Surrogate-model predictions

Compound; Method; Remark; W_sep [J m-2]
trigonal CaMg2As2(10-11)/trigonal SrZn2As2(10-11); ML-r2SCAN+rVV10; -; 1.28
rhombohedral B13C2(01-12)/cubic ZnS(110); ML-r2SCAN+rVV10; this method failed a lab check: work of separation; 1.96
Cmcm MgTi2O5(001) on F-43m CdS(110); ML-r2SCAN+rVV10; -; 0.59
Pm-3m MgAu(100) on Pnma Ca2Ge(001); ML-r2SCAN+rVV10; this method failed a lab check: work of separation; 1.74